Every entry in this file is a machine-learned estimate of what the listed functional would return, not a calculated or measured result. Some random noise has been added.

For a system consisting of strontium monosilicide (relaxed from COD 1538529) on germanium (001) with an interstitial N atom at the interface (remark: an idealized interface), the surrogate r2SCAN segregation energy (best interface site versus semiconductor bulk, negative values favour pile-up) is about -3.4 eV.
With the surrogate r2SCAN functional, the best-site segregation energy for the Bi_Si substitutional defect at the plane of contact between sodium (bcc) and silicon (110) (remark: an idealized interface) works out to -1.9 eV.
For reference, the surrogate r2SCAN segregation energy (energy change on moving the dopant from inside the semiconductor to its most stable interface site) for substitutional Bi on the Ge site at the interface that germanium (110) forms with calcium monosilicide (remark: an idealized interface) is -1.0 eV.
In surrogate r2SCAN, the interfacial dopant segregation energy associated with an interface between a-HfSiO4 and silicon (001) containing Mo at an interstitial site (remark: an idealized interface; a learned potential made the glass) is 0.3 eV.
According to surrogate r2SCAN, the segregation energy per dopant atom for C at an interstitial site at the boundary between silicon (110) and a film of beryllium (remark: an idealized interface) equals -2.86 eV.
